Estimated by a model fitted to DFT

surrogate r²SCAN+rVV10 gives the rutile IrO2 (100)/L12 HfIr3 (110) interface an ideal work of separation (W_sep) of 3.68 J m-2. surrogate r²SCAN+rVV10 predicts that Fm-3m LaH2(110) on I41md NbAs(103) has an ideal work of separation (W_sep) of 1.56 J m-2. surrogate r²SCAN+rVV10 predicts that the trigonal NiTe2 (0001)/monoclinic NbAs2 (001) interface has an ideal work of separation (W_sep) of 1.59 J m-2. surrogate r²SCAN+rVV10 gives the cubic LaPd3 (100)/bcc Li (110) interface an ideal work of separation (W_sep) of 2.87 J m-2. surrogate r²SCAN+rVV10 predicts that the γ′-Cu3Al (001)/monoclinic MgV2O6 (001) interface (remark: this method failed a lab check: work of separation) has an ideal work of separation (W_sep) of 0.96 J m-2. surrogate r²SCAN+rVV10 predicts that Pmmn RuB2(100) on R-3c Ni3C(11-23) has an ideal work of separation (W_sep) of 4.21 J m-2. surrogate r²SCAN+rVV10 predicts that the trigonal InSiTe3 (0001)/cubic GaN (111)A interface has an ideal work of separation (W_sep) of 1.27 J m-2. surrogate r²SCAN+rVV10 predicts that Ni(111) on LaB6(111) (calcium hexaboride structure) (remark: this method has passed no lab check, and failed one on pairs that react) has a separation work of 2.87 J m-2. surrogate r²SCAN+rVV10 predicts that the pyrite-type CuS2 (110)/hexagonal Zr3Al3C5 (0001) interface has an ideal work of separation (W_sep) of 2.35 J m-2. surrogate r²SCAN+rVV10 predicts that the monoclinic ScAl3N4 (010) [wurtzite (11-20)]/pyroxene-type BiGaO3 (001) interface has an ideal work of separation (W_sep) of 1.8 J m-2. surrogate r²SCAN+rVV10 predicts that the orthorhombic MoP2 (111)/cubic FeNi3 (110) interface has an ideal work of separation (W_sep) of 3.79 J m-2. surrogate r²SCAN+rVV10 gives Pnma SrZrO3(001) on Pnma LaRhO3(001) an ideal work of separation (W_sep) of 3.23 J m-2. surrogate r²SCAN+rVV10 gives the hexagonal CaAgAs (10-10)/cubic Mg2Sn (111) interface an ideal work of separation (W_sep) of 1.28 J m-2. surrogate r²SCAN+rVV10 predicts that the orthorhombic ScGe (010)/orthorhombic PtSi (101) interface has an ideal work of separation (W_sep) of 2.85 J m-2. surrogate r²SCAN+rVV10 gives the tetragonal Zr2Si (211)/D0a TaNi3 (100) interface an ideal work of separation (W_sep) of 4.06 J m-2. surrogate r²SCAN+rVV10 gives the hexagonal Mg (10-10)/tetragonal HfH2 (112) interface an ideal work of separation (W_sep) of 1.74 J m-2.